Calculated results with some random noise added

β-Si3N4, one Ti atom in place of a host Si atom next to a vacancy left by a missing Si atom by approximate HSE06 (remark: Ti_Si–v_Si(-4) may not be converged; Ti_Si–v_Si can rearrange into a lower defect; v_Si(-4) may not be converged; v_Si can rearrange into a lower defect) => binding energy associated with Ti_Si(0) + v_Si(-4) → Ti_Si–v_Si(-4) 1.91 eV
alpha-Al2O3, nearest-neighbor pair of the O vacancy and Ga at an Al site by approximate HSE06 => charge-conserving binding energy for Ga_Al(0) + v_O(0) → Ga_Al–v_O(0) 1.08 eV
silicon, Si vacancy beside a V_Si vacancy by approximate HSE06 => pair binding energy at total charge +1 2.54 eV
monoclinic HfO2 [P21/c], nearest-neighbour pair of Sc at a site normally held by Hf and H at an interstitial site by approximate HSE06 (remark: the host may rearrange around Sc_Hf(+1)) => binding energy when E_F lies at the host's own trapped hole's level -0.11 eV